The following values are all machine-learning estimates of the named functional's results, rather than calculations or measurements. Some random noise has been added.

System: a single Ga atom replacing Si next to substitutional F on the Si site in SiGe; functional: ML-HSE06; pair dissociation energy (energy needed to split the neutral pair into isolated neutral defects): about 1.6 eV.
The ML-HSE06 result for the interstitial trapping energy (energy before capture minus energy after, neutral charge states throughout) of an interstitial vanadium atom trapped by a cluster of two Ga substituted next to a vacancy in Ge is 2.64 eV.
Here the segregation energy per dopant atom for the S-on-Ge substitution at the buried interface of LaGe-covered Ge(110) (remark: an idealized interface) is given by ML-r2SCAN as -3.63 eV.
Within the ML-r2SCAN approximation, the bulk-to-interface segregation energy for one Mn atom in an interstitial position where Hf2Cu meets SiGe(110) (remark: an idealized interface) takes the value -2.3 eV.
The ML-HSE06 complex binding energy (sum of the two neutral formation energies minus that of the neutral pair) for the Mo interstitial paired with Sn occupying one Al site at nearest-neighbour distance in Al2O3 (R-3c) is 0.9 eV.
The ML-HSE06 value of the association energy (energy released on pairing, with all species neutral) for a defect pair in TiO2 (I41/amd) with P occupying one Ti site next to the O monovacancy is about -0.14 eV.
Here the complex binding energy (sum of the two neutral formation energies minus that of the neutral pair) for the Ag_i defect paired with an extra Ru atom between lattice sites at nearest-neighbour distance in Si is given by ML-HSE06 as about 0.37 eV.
The ML-r2SCAN number for the dopant segregation energy (best interface site relative to the semiconductor interior, negative if the interface is preferred) of interstitial Na at the junction of MgIn (relaxed from COD 1538230) and Si(001) (remark: an idealized interface) is about -1.84 eV.
For the relaxed adhesion energy (work per area to split the interface, minimized over which surface keeps the impurity) of the Ru(0001)/LiTaO3(10-10) (lithium niobate structure) interface with S impurities at 7.1e14 cm⁻² (remark: this method failed a lab check: a work of adhesion's change between two substrates), ML-r2SCAN+rVV10 yields 0.4 J/m2.
Checked the ML-r2SCAN+rVV10 work of separation (relaxed, with the impurity staying on whichever surface gives the lower energy) for the Nb(110)/scheelite-type LiYF4(101) stack with H at an areal density of 3.3 nm^-2 between the layers (remark: this method failed a lab check: a work of adhesion's change between two substrates) and got 0.9 J/m².
With ML-r2SCAN, the best-site segregation energy for a single In atom replacing Ge at an interface site in the GdSi/Ge(001) stack (remark: an idealized interface) is -1.1 eV.
With exchange and correlation described by ML-HSE06, the interstitial detachment energy (cost of moving the added interstitial far from the cluster, all species neutral) for the complex formed when Sc at an interstitial site joins a monovacancy with two Se substituted in its first shell in silicon is 2.33 eV.
Modelling substitutional O on the P site with the Sr_In substitutional defect as its nearest neighbour in InP (F-43m) with ML-HSE06, one finds that the binding energy (separated minus paired, all defects neutral) is 2.3 eV.
The ML-r2SCAN data give the dopant segregation energy (positive if the dopant prefers the semiconductor interior to every interface site) for an extra Ru atom between lattice sites at the interface that Si(001) forms with Ga (remark: an idealized interface) as -1.5 eV.
If ML-r2SCAN is used for the interface between In(101) and Al-ended γ-LiAlO2-type LiAlO2(101) containing 9.6e14 atoms/cm² of O (remark: not checked against measurements), the resulting work of separation (relaxed, with the impurity staying on whichever surface gives the lower energy) is about 2.16 J/m2.
